Neural-network predictions for known or invented materials

With ML-DFT (r2SCAN), we obtain for Y4Hf4ZrNbN10 (P-3m1) a rigidity modulus of 162 GPa.

Calculations on rhombohedral rubidium silver bismuth bromide (RbAg₂BiBr₆) (No. 146) with ML-r2SCAN+rVV10 yield an electron effective mass of 0.92 mₑ.